Machine-learning estimates, not calculations

{"formula": "Pb(100)/ZrPtGe(100) junction", "xc": "surrogate r2SCAN+rVV10", "interfacial work of separation [J/m^2]": 2.2}
{"formula": "Ni3Sn4(20-1)/Mo(110) junction", "xc": "surrogate r2SCAN+rVV10", "interfacial work of separation [J/m^2]": 3.4}
{"formula": "Ta(111)/CdBr2(0001) junction", "xc": "surrogate r2SCAN+rVV10", "remark": "this method failed a lab check: work of separation", "interfacial work of separation [J/m^2]": 0.8}
{"formula": "Nb4O5(101)/CuTe(001) junction", "xc": "surrogate r2SCAN+rVV10", "interfacial work of separation [J/m^2]": 1.3}